Calculated results with some random noise added

- wurtzite BeO (space group P6₃mc), Crᵢ migration, neutral, unpaired electrons: 4: approximate r²SCAN migration barrier in all three dimensions 1.18 eV
- zinc-blende ZnS (space group F-43m), Tiᵢ migration, +1 charge state, unpaired electrons: 3: approximate r²SCAN (remark: If the spin changes on the way, to 1 unpaired electrons, the barrier in r2SCAN could be as low as 1.22 eV; If the spin changes on the way, to 1 unpaired electrons, the barrier in HSE06 could be as low as 1.34 eV) migration barrier in all three dimensions 1.28 eV